Estimated by a model fitted to DFT

With surrogate r2SCAN+rVV10, we obtain for the Ta(110)–Al-terminated V$_2$AlC(0001) interface (remark: this method has passed no lab check, and failed one on pairs that react) a work of separation of 4 J m⁻².
With surrogate r2SCAN+rVV10, we obtain for the cubic Co(111)/cubic TbMg(100) interface a work of separation of 3.25 J m⁻².
With surrogate r2SCAN+rVV10, we obtain for the orthorhombic InOF(100)/tetragonal AgGaS$_2$(110) interface a work of separation of 1.53 J m⁻².
Calculations on C2/m Y2Si2O7(110) on Immm RbO(011) with surrogate r2SCAN+rVV10 yield a work of separation of 0.57 J m⁻².
With surrogate r2SCAN+rVV10, we obtain for the hexagonal Be(0001)/cubic Li$_2$S(110) interface (remark: this method failed a lab check: work of separation) a work of separation of 0.7 J m⁻².
With surrogate r2SCAN+rVV10, we obtain for the BaMg2Sb2(0001)/RbLaS2(10-11) interface a work of separation of 0.59 J m⁻².
Calculations on the cubic BaF$_2$(111)/orthorhombic RbO(011) interface with surrogate r2SCAN+rVV10 yield a work of separation of 0.23 J m⁻².
Calculations on F-43m ScPdSb(110) on P21/c As2Se3(010) with surrogate r2SCAN+rVV10 yield a work of separation of 0.99 J m⁻².